Estimates, from a fitted model

For each compound: ML-estimated volume per atom [Å^3]; ML-estimated heat of formation [eV/atom]
Ba2K2US4O2 26 -2.33
UNa5O6 13.3 -2.44
V6U3Na2SO28 14.7 -2.58
P6/mmm ThSi2Pd3 17.0 -0.87
Th0.95U0.05Ti2O6 12.6 -3.57
V2USi2 16.1 -0.57
Ni12ThB6 10.2 -0.39
USbP (P4/nmm, tetragonal) 23 -0.84
NiTh2S2N2 (C2/m, monoclinic) 17.3 -1.76
P-1 Th20H19BrO5 17.1 -1.17
Mn2UO8 14.2 -2.19
Th0.23Zr0.77SiO4 11.7 -3.55
Cs4U2Se17P5 31 -0.87
Gd0.75U0.25Zn 23 -0.34
ThSn3PtPd11 16.3 -0.64
Na2Pr2NpCO8 13.9 -2.97
U2Cs2Se3S16 27 -0.74
UNaRbH4O6 13.2 -1.96
ThH2MoO6 12.8 -2.34
Sn9Ti6Th5Y 24 -0.62
Np3Re7 18.1 -0.10
UBaS2O8 14.4 -2.43
PuSi2Pt2 17.2 -1.00
AsUHS5 (Cmce, orthorhombic) 23 -0.73
Np4NaK3H4Se4O26 14.7 -1.91
Th2H8PbNBr3 16.6 -0.87
UPdS3 19.7 -1.25
UCsCl6 32 -2.07
Pa2Eu3Br16 33 -1.96
Sr3Th2O7 16.9 -3.57
AmK3P2 32 -0.76
Y2.92Th0.08Fe5O12 11.9 -2.60